Estimates, from a fitted model

# ML-estimated Debye temperature Θ_D [K]; ML-estimated formation energy [eV per atom]; ML-estimated melting point [kelvin]
V₀.₉₆Zr₀.₀₄ [Im3̄m, no. 229] = 368 -0.03 2000
Al₁₅Zr₂Se₁₅ = 290 -0.92 1400
ScP₃ = 460 -0.82 1400
Fe₃Ta₀.₅₇S₀.₄₃ = 370 -0.22 1600
BaTi₂As₂ = 310 -1.05 2000
LaCuHf = 166 -0.14 1200
B₁.₈Ir₅Mn₂.₁₅Si₀.₂ = 301 -0.36 1800
Mn₁.₉₅S₀.₂Ir₅B₂ = 298 -0.35 1700